Surrogate-model predictions

compound	theory	remark	result
Fm-3m La(100) on Cmcm VB(111)	surrogate r²SCAN+rVV10	-	ideal work of separation (W<sub>sep</sub>) 3 J m⁻²
Sc(0001) on NbC(110) (rock salt structure)	surrogate r²SCAN+rVV10	this method has passed no lab check, and failed one on pairs that react	separation work 4.7 J m⁻²
Fd-3m LaPt<sub>2</sub> (110) on P6<sub>3</sub>mc MoN (10-11)	surrogate r²SCAN+rVV10	-	ideal work of separation (W<sub>sep</sub>) 3 J m⁻²
Sc(0001) on BaO-ended BaZrO3(001) (cubic perovskite structure)	surrogate r²SCAN+rVV10	this method failed a lab check: a work of adhesion's change between two substrates	separation work 1.4 J m⁻²
P-6m2 ZrTe (11-20) on Fm-3m PbTe (100)	surrogate r²SCAN+rVV10	this method failed a lab check: work of separation	ideal work of separation (W<sub>sep</sub>) 1 J m⁻²
Fd-3m LaPt<sub>2</sub> (100) on Cmcm ScGe<sub>2</sub> (001)	surrogate r²SCAN+rVV10	-	ideal work of separation (W<sub>sep</sub>) 2.4 J m⁻²
I4/mcm W<sub>2</sub>B (101) on Ibam V<sub>6</sub>Si<sub>5</sub> (011)	surrogate r²SCAN+rVV10	-	ideal work of separation (W<sub>sep</sub>) 4.8 J m⁻²
Fm-3m Ar (100) on P6<sub>3</sub>/mmc MoTe<sub>2</sub> (0001)	surrogate r²SCAN+rVV10	-	ideal work of separation (W<sub>sep</sub>) 0.2 J m⁻²
Pbcn FeAl3Si2(001) on Fm-3m BaO(100)	surrogate r²SCAN+rVV10	this method failed a lab check: work of separation	ideal work of separation (W<sub>sep</sub>) 1.4 J m⁻²
P6/mmm LaZn5(0001) on Pnma Cr3C(001)	surrogate r²SCAN+rVV10	-	ideal work of separation (W<sub>sep</sub>) 4 J m⁻²
R-3m B<sub>13</sub>C<sub>2</sub> (01-12) on P6<sub>3</sub>/mmc V<sub>2</sub>GaC (0001)	surrogate r²SCAN+rVV10	-	ideal work of separation (W<sub>sep</sub>) 6.4 J m⁻²
P4mm BaTiO<sub>3</sub> (100) on R-3m RbNdSe<sub>2</sub> (10-14)	surrogate r²SCAN+rVV10	-	ideal work of separation (W<sub>sep</sub>) 0.9 J m⁻²
I4/mcm V5Si3(110) on P63/mmc Ti2AlC(0001)	surrogate r²SCAN+rVV10	-	ideal work of separation (W<sub>sep</sub>) 4.3 J m⁻²
P6/mmm YSi<sub>2</sub> (11-20) on Fm-3m Co<sub>2</sub>FeSi (111)	surrogate r²SCAN+rVV10	-	ideal work of separation (W<sub>sep</sub>) 4.1 J m⁻²
F-43m CdS (110) on I4/mmm La<sub>2</sub>O<sub>2</sub>Te (103)	surrogate r²SCAN+rVV10	-	ideal work of separation (W<sub>sep</sub>) 0.7 J m⁻²
P4<sub>1</sub>32 Ta<sub>3</sub>Al<sub>2</sub>C (110) on Pnma SrGd<sub>2</sub>O<sub>4</sub> (001)	surrogate r²SCAN+rVV10	this method failed a lab check: work of separation	ideal work of separation (W<sub>sep</sub>) 2 J m⁻²
I-4 Zr<sub>3</sub>Te (100) on P4<sub>2</sub>/n Zr<sub>3</sub>Ge (100)	surrogate r²SCAN+rVV10	-	ideal work of separation (W<sub>sep</sub>) 3.3 J m⁻²
I-4 ZnIn<sub>2</sub>Te<sub>4</sub> (100) on Fd-3m Si (100)	surrogate r²SCAN+rVV10	-	ideal work of separation (W<sub>sep</sub>) 1.1 J m⁻²
P63mc AlN(11-20) on Pnma Sr2Si(001)	surrogate r²SCAN+rVV10	-	ideal work of separation (W<sub>sep</sub>) 1 J m⁻²
P6<sub>3</sub>/mmc Ru (10-10) on R-3m RbHoS<sub>2</sub> (0001)	surrogate r²SCAN+rVV10	this method failed a lab check: work of separation	ideal work of separation (W<sub>sep</sub>) 0.5 J m⁻²
P-3m1 CaCd<sub>2</sub>As<sub>2</sub> (0001) on R-3m SnSb<sub>2</sub>Te<sub>4</sub> (0001)	surrogate r²SCAN+rVV10	-	ideal work of separation (W<sub>sep</sub>) 0.5 J m⁻²
P63/mmc Cr2AlC(10-10) on I4/mmm HfH2(101)	surrogate r²SCAN+rVV10	-	ideal work of separation (W<sub>sep</sub>) 1.8 J m⁻²
Pnma Ni2Si(001) on Pm-3m TiTc(100)	surrogate r²SCAN+rVV10	-	ideal work of separation (W<sub>sep</sub>) 4.8 J m⁻²
P6/mmm La<sub>10</sub>Si<sub>8</sub>O<sub>3</sub> (10-10) on I4/mmm Pa (110)	surrogate r²SCAN+rVV10	-	ideal work of separation (W<sub>sep</sub>) 2.5 J m⁻²